Learned estimates of DFT results for known or invented materials

[ML-RPBE] Li2CaMg4 (Pmc21), (210) surface: DFT-RPBE adsorption energy E_ads of N = -1.08 eV
[ML-RPBE] Y₁₃HfGe₇O₇ (R3), (31̄2̄4) surface plane: DFT-RPBE adsorption energy E_ads of H = -0.59 eV
[an ML model of the study of adsorption in HSE06+D4 (starting from r²SCAN's structures)] CdZn4S5 (P-4m2), (1110) surface: energy change on nitrogen adsorption using the HSE06 hybrid functional with Grimme's D4 dispersion = 2.48 eV
[ML-r²SCAN] MnRuAl₅ (P4/mmm), (112) surface plane: Ead of Cl using r²SCAN = -1.66 eV
[ML-RPBE] Zr₂Ti₂In (I4/mmm), (101) surface plane: DFT-RPBE adsorption energy E_ads of Cl = -2.50 eV
[an ML model of the study of adsorption in HSE06+D4 (starting from r²SCAN's structures)] CaTiSi₂Se₆ (R3), (101̄1) surface plane: energy change on hydrogen adsorption using the HSE06 hybrid functional with Grimme's D4 dispersion = 0.13 eV
[ML-r²SCAN] CuScS₂ (I4̄2d), (110) surface plane: Ead of O using r²SCAN = 0.72 eV
[ML-r²SCAN] TaV₂Ti₂Ge₁₀ (I4/mmm), (110) surface plane: Ead of F using r²SCAN = -1.59 eV
[an ML model of the study of adsorption in HSE06 (starting from r²SCAN's structures)] Pt₅Al₈ (I4̄3m), (110) surface plane: ΔE_O* (HSE06) = -1.38 eV
[an ML model of the study of adsorption in HSE06 (starting from r²SCAN's structures)] MAX-phase Zr₂InN, (0001) surface plane: ΔE_H* (HSE06) = -1.58 eV
[ML-r²SCAN] ordered SrGa₀.₂₅Al₀.₇₅ (Pmm2), (111) surface plane: Ead of H using r²SCAN = -0.74 eV
[ML-r²SCAN] CeLiAs2 (P4/mmm), (001) surface: ΔE_OOH* (r2SCAN) = 2.50 eV